These calculated values have been blurred a little, so none is exact

We ran approximate HSE06 on a vacancy of C next to a vacancy of C in C in Fd-3m and found that its (2−/−) defect level above the top of the valence band is 2.62 eV.

When a pair made of phosphorus on the nitrogen site and lithium on the gallium site in hexagonal GaN is calculated with approximate HSE06 (remark: Li_Ga–P_N can rearrange into a lower defect), the complex binding energy for Li_{Ga}²⁻ + P_{N}⁰ -> (Li_{Ga}-P_{N})²⁻ (positive = bound) is 0.4 eV.

When diffusion of silicon-site oxygen via silicon vacancies in diamond-cubic Si in Fd-3m, #227 (q = 0, unpaired electrons: 2) is calculated with approximate r2SCAN (remark: If the spin changes on the way, to 0 unpaired electrons, the barrier in r2SCAN could be as low as 1.97 eV; If the spin changes on the way, to 0 unpaired electrons, the barrier in HSE06 could be as low as 2.16 eV; In r2SCAN, in the smaller cell, this record's own spin lies at only 1.89 eV at the highest saddle of the path with 0 unpaired electrons), the three-dimensional migration energy is 2.31 eV.

When O_{i} diffusion in fcc Ag in Fm-3m, #225 is calculated with approximate r2SCAN, the three-dimensional migration energy is 0.45 eV.

We ran approximate HSE06 on a pair made of titanium on the zirconium site and hafnium on the zirconium site in monoclinic ZrO2 and found that its (−/0) defect level below the bottom of the conduction band is 1.39 eV.

We ran approximate HSE06 on a pair made of magnesium on the aluminum site and germanium on the aluminum site in wurtzite AlN and found that its complex binding energy for EF at the VBM (positive = bound) is -0.24 eV.

When a pair made of a native oxygen interstitial and sulfur on the oxygen site in β-Ga2O3 is calculated with approximate HSE06 (remark: S_O–O_i(+4) can rearrange into a lower defect; S_O–O_i(+4) may not be converged; the host may rearrange around S_O–O_i(+4); S_O(+4) may not be converged; the host may rearrange around S_O(+4)), the complex binding energy for Fermi level at the host's own trapped hole's level (positive = bound) is -0.53 eV.

When a pair made of a native oxygen interstitial and silicon on the hafnium site in HfZrO4 in Pc, #7 (an ordered alloy) is calculated with approximate HSE06, the (2−/0) defect level above the top of the valence band is 2.3 eV.

We ran approximate HSE06 on a pair made of tin on the indium site and magnesium on the indium site in zinc-blende InP and found that its complex binding energy for Mg_{In}⁻ + Sn_{In}⁺ -> (Mg_{In}-Sn_{In})⁰ (positive = bound) is 0.31 eV.

We ran approximate HSE06 on a pair made of an arsenic-site vacancy and silicon on the arsenic site in cubic BAs in F-43m, #216 (remark: Si_As–v_As(-1) can rearrange into a lower defect; v_As(0) can rearrange into a lower defect) and found that its complex binding energy for Si_{As}⁻ + V_{As}⁰ -> (Si_{As}-V_{As})⁻ (positive = bound) is 0.3 eV.

When a pair made of tin on the silicon site and nitrogen on the oxygen site in α-quartz SiO2 is calculated with approximate HSE06 (remark: the host may rearrange around N_O–Sn_Si(+3); N_O–Sn_Si(+3) may not be converged), the complex binding energy for N_{O}⁺ + Sn_{Si}⁰ + 2 h⁺ -> (N_{O}-Sn_{Si})³⁺ (positive = bound) is 1.08 eV.

We ran approximate HSE06 on a pair made of silicon on the yttrium site and hafnium on the yttrium site in bixbyite Y2O3 and found that its complex binding energy for Hf_{Y}⁺ + Si_{Y}²⁺ -> (Hf_{Y}-Si_{Y})³⁺ (positive = bound) is -0.02 eV.

When a pair made of silicon on the aluminum site and calcium on the lanthanum site in rhombohedral LaAlO3 in R-3c, #167 is calculated with approximate HSE06, the complex binding energy for Ca_{La}⁰ + Si_{Al}⁺ -> (Ca_{La}-Si_{Al})⁺ (positive = bound) is -0.34 eV.

We ran approximate r2SCAN on Ru_{i} diffusion in tetragonal SrTiO3 in I4/mcm, #140 (q = +4, unpaired electrons: 2) (remark: The search reached its limit of time before it had tried every likely hop, so a lower path is likelier than usual; The test that the top is a first-order saddle didn't settle) and found that its three-dimensional migration energy is 0.55 eV.

We ran approximate HSE06 on Ru migration by the interstitial mechanism in AlAs in F-43m (zinc-blende, charge 0, unpaired electrons: 2) and found that its three-dimensional migration energy is 1.44 eV.

We ran approximate HSE06 on Al on Ge's site next to Ga on Ge's site in diamond-cubic Ge in Fd-3m and found that its complex binding energy for Al_{Ge}⁻ + Ga_{Ge}⁻ -> (Al_{Ge}-Ga_{Ge})²⁻ (positive = bound) is -0.63 eV.

When a pair made of tantalum on the hafnium site and aluminum on the hafnium site in baddeleyite-type HfO2 is calculated with approximate HSE06 (remark: the host may rearrange around Al_Hf–Ta_Hf(+2)), the (+/2+) defect level above the top of the valence band is 0.15 eV.

We ran approximate HSE06 on a pair made of an oxygen-site vacancy and nitrogen on the oxygen site in θ-Al2O3 in C2/m, #12 and found that its complex binding energy for neutral defects (positive = bound) is 1.63 eV.

We ran approximate HSE06 on N on B's site next to a vacancy of B in h-BN in P63/mmc and found that its (−/0) defect level above the top of the valence band is 3.05 eV.

We ran approximate HSE06 on a pair made of phosphorus on the silicon site and boron on the silicon site in zircon-type HfSiO4 and found that its complex binding energy for B_{Si}⁻ + P_{Si}⁺ -> (B_{Si}-P_{Si})⁰ (positive = bound) is 0.02 eV.

When Au_{i} diffusion in ordered crystalline InGaZnO4 in P2/m, #10 (q = +1) is calculated with approximate r2SCAN (remark: r2SCAN's barrier changed by +0.31 eV from the smaller supercell to the larger, so it may not be converged in the cell's size), the migration energy along [0 1 0] is 1.28 eV.

We ran approximate HSE06 on a pair made of interstitial hydrogen and a carbon-site vacancy in 3C-SiC and found that its (0/+) defect level below the bottom of the conduction band is 0.3 eV.

When Li migration by the interstitial mechanism in MoS2 in P63/mmc (bulk 2H, charge +1) is calculated with approximate r2SCAN, the Em in the (0 0 1) plane is 0.3 eV.

We ran approximate HSE06 on interstitial vanadium diffusion in zinc-blende GaAs in F-43m, #216 (q = +2, unpaired electrons: 3) and found that its three-dimensional migration energy is 1.68 eV.